Machine-learning estimates, not calculations

According to ML-r2SCAN+rVV10, P63/mmc Pm(0001) on I41/amd HfSiO4(101) (remark: this method failed a lab check: work of separation) has a work of separation of 1.69 J/m².

According to ML-r2SCAN+rVV10, BaWO<sub>4</sub> (112) on top of Sr<sub>4</sub>As<sub>2</sub>O (001) has a work of separation of 0.52 J/m².

According to ML-r2SCAN+rVV10, I4/mcm TiSb2(112) on Fm-3m LiBr(110) (remark: this method failed a lab check: work of separation) has a work of separation of 0.53 J/m².

According to ML-r2SCAN+rVV10, Cu3Al(100) [Pmmn]/LiCoO2(0001) [R-3m] (remark: this method failed a lab check: work of separation) has a work of separation of 0.92 J/m².

According to ML-r2SCAN+rVV10, V<sub>3</sub>B<sub>4</sub> (112) on top of Ru (10-11) has a work of separation of 5.42 J/m².

At the ML-r2SCAN+rVV10 level, TiRe (100) on top of SrTiO<sub>3</sub> (100) (remark: this method failed a lab check: work of separation) shows a work of separation of 2.42 J/m².

At the ML-r2SCAN+rVV10 level, PtSb (10-11) on top of SrPd<sub>5</sub> (11-21) shows a work of separation of 2.59 J/m².

According to ML-r2SCAN+rVV10, Ru<sub>2</sub>B<sub>3</sub> (10-11) on top of In<sub>4</sub>Te<sub>3</sub> (010) (remark: this method failed a lab check: work of separation) has a work of separation of 1.29 J/m².

At the ML-r2SCAN+rVV10 level, Ni<sub>3</sub>N (10-11) on top of Sn (101) shows a work of separation of 3.32 J/m².

At the ML-r2SCAN+rVV10 level, HfS<sub>2</sub> (0001) on top of rhombohedral MoS<sub>2</sub> (0001) shows a work of separation of 0.28 J/m².

According to ML-r2SCAN+rVV10, Ta<sub>3</sub>AlC<sub>2</sub> (0001) on top of Ge<sub>2</sub>As<sub>2</sub>Te<sub>5</sub> (0001) (remark: this method failed a lab check: work of separation) has a work of separation of 1.99 J/m².

At the ML-r2SCAN+rVV10 level, Ti<sub>6</sub>Ge<sub>5</sub> (010) on top of Mg (10-10) shows a work of separation of 1.72 J/m².